Surrogate-model predictions

surrogate HSE06 predicts that the 1NN complex of O at an interstitial site with Lu occupying one Hf site in monoclinic HfO2 (remark: shallow levels aren't counted) has a transition level above valence band (-1/-3) of 2.7 eV.
surrogate r2SCAN gives Re_int with charge +2 in AlN (wurtzite) a rate-limiting migration barrier of 2.03 eV.
ML-estimated HSE06 predicts that the Cr interstitial and Br occupying one O site on neighbouring sites in alpha-Al2O3 in R-3c (remark: shallow levels aren't counted) has a thermodynamic charge transition level (-1/-2) from the valence band of 7.87 eV.
ML-estimated HSE06 predicts that a complex of interstitial O and the As_O substitutional defect at nearest-neighbour separation in alpha-quartz SiO2 in P3221 (remark: shallow levels aren't counted) has a E(-1/-3) − E_VBM of 6.46 eV.
ML-HSE06 gives Ca on Zn's site next to a vacancy of Ga in InGaZnO4 in P2/m (an ordered alloy) (remark: shallow levels aren't counted) a location of ε(0/-3) above the valence band edge of 1.76 eV.
estimated HSE06 gives Al on Ga's site next to C on Ga's site in beta-Ga2O3 in C2/m (remark: shallow levels aren't counted) a +2/+1 transition level relative to the CBM (downward) of 3.74 eV.
surrogate HSE06 predicts that the Be_Zr-Nb_Zr complex in baddeleyite (ZrO2) (remark: shallow levels aren't counted) has a transition level above valence band (-2/-3) of 4.79 eV.
ML-HSE06 gives Be in place of one Mo atom next to a Ni interstitial in bulk 2H-MoS2 (remark: shallow levels aren't counted) a 0/-1 transition level relative to the CBM (downward) of 1.1 eV.
surrogate HSE06 gives aluminum on the tin site next to substitutional lanthanum on the tin sublattice in rutile SnO2 in P42/mnm (remark: shallow levels aren't counted) a transition level below conduction band (-1/-2) of 1.19 eV.
ML-HSE06 predicts that an interstitial O atom paired with substitutional Pd on the Si site at nearest-neighbour distance in diamond cubic Si in Fd-3m has a binding energy of the pair in charge state -1 of 0.48 eV.
estimated HSE06 gives the Ca_In-O_i pair in bixbyite In2O3 in Ia-3 a stabilization energy of the pair in Ca_In(-1) + O_i(+1) → Ca_In–O_i(0) of 1.09 eV.
ML-estimated r2SCAN predicts that Nb on Zn moving with a neighbouring V_Zn in charge state 0 in ZnTe in F-43m (zinc-blende) has a migration barrier of 1.56 eV.